Estimates, from a fitted model

# ML-estimated high-frequency dielectric constant; ML-estimated Debye temperature [K]; ML-estimated atomic volume [Å³]; ML-estimated band gap [eV]
Ba6Sc2Ti3Sb2O20, 4.5, 490, 13.47, 3.29
Co2.96Ni0.04O4, 6.7, 520, 9.42, 1.52
BaTl2SnSe4, 7.5, 150, 30.4, 1.51
Al8Ge3P2O20, 2.7, 660, 11.60, 6.69
MnBi0.2Sb1.8Te4, 30, 170, 30.4, 0.18
Sr3FeNb2O9, 4.8, 460, 12.81, 1.64
RhCl3F12, 2.8, 190, 15.28, 3.01
DySbO4, 3.8, 420, 12.74, 4.24
Sb3BrO4, 5.0, 210, 19.15, 2.90
PrCSe3, 7.2, 210, 23.3, 2.01
Ge0.98Cr0.02Te, 40, 210, 27.2, 0.65
In2HCO5, 3.4, 350, 11.21, 3.91
Sr3Nd0.02Fe1.98O5Cl2, 4.3, 360, 15.49, 2.19
SrPbS2, 7.3, 240, 26.9, 1.95
Ti(Bi3S5)4, 13, 190, 24.7, 1.18
CeCd3Si0.03P2.97, 13, 260, 23.4, 0.75